Machine-learning estimates, not calculations

According to ML-r2SCAN, the Re_Ga–V_Ga complex [-4] in Ga2O3 (β-phase) has a migration energy of 2.29 eV.

According to surrogate HSE06, migration of interstitial tantalum in YOF (R-3m) (rhombohedral, charge +1) has a migration energy of 1.77 eV.

According to ML-predicted r2SCAN, vanadium diffusing interstitially in diamond-cubic C (q = +3) has a migration barrier of 1.57 eV.

At the surrogate r2SCAN level, Ti interstitial carrying total charge +2 in SnO (P4/nmm) (tetragonal) shows an energy barrier for diffusion (excluding formation) of 0.78 eV.

According to ML-HSE06, Ru migration by the interstitial mechanism in InP (F-43m) (zinc-blende, charge 0) has an energy barrier for diffusion (excluding formation) of 0.95 eV.

At the ML-HSE06 level, interstitial Ru atoms in charge state 0 in cuprite Cu2O shows a long-range migration barrier of 1.01 eV.

At the ML-estimated r2SCAN level, the interstitial Hf atom carrying total charge +2 in LiTaO3 (R3c) (rhombohedral) shows a diffusion barrier of 2.24 eV.

At the ML-estimated r2SCAN level, N_i with charge +3 in SiC (P63mc) (4H) shows a kinetic barrier to long-range diffusion of 2.21 eV.

According to ML-estimated r2SCAN, Pd(Ta) diffusing via V(Ta) in rock-salt TaC has a migration barrier of 4.48 eV.

At the estimated r2SCAN level, the 0 state of Ru_i in germanium shows an energy barrier for diffusion (excluding formation) of 0.72 eV.

At the ML-estimated r2SCAN level, Mn(Zn) diffusing via V(Zn) in charge state -1 in zinc-blende ZnTe shows a hopping barrier for long-range diffusion of 1.32 eV.

At the estimated r2SCAN level, S_int carrying total charge -2 in orthorhombic YF3 shows a migration barrier of 1.12 eV.

At the ML-predicted r2SCAN level, vacancy-assisted Se on Pt sites (with V_Pt) in Pt (Fm-3m) (fcc) shows an activation energy for migration of 0.92 eV.

At the ML-predicted r2SCAN level, Re migration by the vacancy mechanism in AlN (P63mc) (wurtzite, on Al's site, paired with a vacancy of Al, charge -1) shows an energy barrier for diffusion (excluding formation) of 3.17 eV.

According to surrogate r2SCAN, the +2 state of interstitial C in HfO2 (polar orthorhombic) has a migration barrier of 1.13 eV.

At the surrogate r2SCAN level, silver hopping via vacancies in Au (Fm-3m) (fcc, on Au's site, paired with a vacancy of Au) shows a migration barrier of 0.87 eV.

According to ML-estimated r2SCAN, Pd atom at an interstitial site, q = +2 in Y3Al5O12 (garnet) has a migration energy of 0.95 eV.

According to surrogate r2SCAN, P on the Ni site paired with a Ni vacancy in Ni (Fm-3m) (fcc) has a long-range migration barrier of 1.19 eV.

According to ML-r2SCAN, C on the As site paired with a As vacancy [+2] in GaAs (zinc-blende) has a long-range migration barrier of 2.3 eV.

At the ML-estimated r2SCAN level, Re atom at an interstitial site in charge state +1 in orthorhombic Si2N2O shows a rate-limiting migration barrier of 0.82 eV.

At the ML-r2SCAN level, mobile interstitial Fe with charge +3 in tetragonal ZrO2 shows a migration energy of 2.33 eV.

According to estimated r2SCAN, the +2 state of Ca_i in bulk 2H-WS2 has a hopping barrier for long-range diffusion of 1.4 eV.

At the estimated r2SCAN level, the 0 state of Ge interstitial in CaF2 (fluorite-type) shows a rate-limiting migration barrier of 0.9 eV.

According to estimated HSE06, migration of interstitial fluorine in CdTe (F-43m) (zinc-blende, charge -1) has a diffusion barrier of 0.9 eV.